Learned estimates of DFT results for known or invented materials

Crystal & Space group & Theory & Rigidity modulus [GPa] \\
\hline
Lu4CdHgO8 & P21/m & ML-r2SCAN+U & 44 \\
Ca4Cu3Al & Pmm2 & ML-r²SCAN & 16 \\
B4AsSb3 & P-43m & ML-r2SCAN+rVV10 & 99 \\
Mg3Ta3Zn4Au5 & P-1 & ML-r²SCAN & 41 \\
YCu2As2 & P-3m1 & ML-r²SCAN & 28 \\
Ta5ReSi2 & P-4m2 & ML-r²SCAN & 124 \\
SrCaAu2Zn2 & P-3m1 & ML-r²SCAN & 19 \\
Sm3Ni4P4 & Immm & ML-r²SCAN & 82 \\
CoRu3P4 & Pm & ML-r²SCAN & 109 \\
Y6CLi3S2 & C2/m & ML-r²SCAN & 25 \\
LiFeCu3GePt & P2_1/m & ML-r²SCAN & 45 \\
Rb2Tl2Ni2Se3O3 & Pnma & ML-r²SCAN & 11 \\